Rough figures, taken from calculations and perturbed at random

- tetragonal tin monoxide, diffusion of interstitial K, singly positive: approximate r²SCAN migration energy for two-dimensional diffusion in the (0 0 1) plane 0.72 eV
- rhombohedral lithium tantalate, diffusion of interstitial Sn, net charge +4: approximate r²SCAN (remark: In r2SCAN the search met a form with two or more host atoms on other elements' sites, 2.0 eV under the path's top) ΔE$_{m}$ for 3D migration 4.12 eV
- wurtzite gallium nitride, diffusion of interstitial In, singly positive: approximate HSE06 (remark: In r2SCAN a form with the displaced host atom further from the guest, or the host further rearranged, lies up to 0.2 eV below the lowest compact form) migration energy for two-dimensional diffusion in the (0 0 1) plane 1.63 eV
- zircon-type hafnium silicate, diffusion of interstitial Au, singly positive: approximate r²SCAN E$_{mig}$ along [0 0 1] 0.19 eV
- C (Fd-3m), Pd migration by the interstitial mechanism, diamond-cubic, charge 0: approximate r²SCAN ΔE$_{m}$ for 3D migration 4.33 eV
- anatase titanium dioxide, diffusion of the La$_\text{Ti}$-v$_\text{Ti}$ complex, net charge -5: approximate HSE06 E$_{mig}$ along [1 0 0] 2.51 eV
- diamond-cubic silicon, diffusion of the Sb$_\text{Si}$-v$_\text{Si}$ complex, singly negative: approximate HSE06 ΔE$_{m}$ for 3D migration 0.71 eV
- θ-alumina, diffusion of the C$_\text{O}$-v$_\text{O}$ complex, net charge 0: approximate r²SCAN (remark: r2SCAN's barrier changed by +0.39 eV from the smaller supercell to the larger, so it may not be converged in the cell's size) E$_{mig}$ along [0 1 0] 2.95 eV
- Sc2O3 (Ia-3), Ru migration by the interstitial mechanism, bixbyite, charge +2: approximate r²SCAN (remark: At the highest saddle the closed shell isn't the lowest electronic state; If the spin changes on the way, to 2 unpaired electrons, the barrier in r2SCAN could be as low as 3.01 eV; If the spin changes on the way, to 2 unpaired electrons, the barrier in HSE06 could be as low as 3.08 eV) ΔE$_{m}$ for 3D migration 3.79 eV
- WC-type tantalum nitride, diffusion of the Mo$_\text{Ta}$-v$_\text{Ta}$ complex: approximate r²SCAN migration energy for two-dimensional diffusion in the (0 0 1) plane 3.58 eV
- fluorite-type calcium fluoride, diffusion of interstitial Cl, singly negative: approximate r²SCAN (remark: In r2SCAN a form with the displaced host atom further from the guest, or the host further rearranged, lies up to 0.5 eV below the lowest compact form; The lowest form's or the saddle's largest moves, in the smaller cell and then in HSE06, add up to over 0.8 Å, so HSE06's value is less sure) ΔE$_{m}$ for 3D migration 0.53 eV
- rhombohedral lanthanum aluminate, diffusion of the F$_\text{O}$-v$_\text{O}$ complex, singly positive: approximate r²SCAN (remark: At the highest saddle the closed shell isn't the lowest electronic state) ΔE$_{m}$ for 3D migration 2.73 eV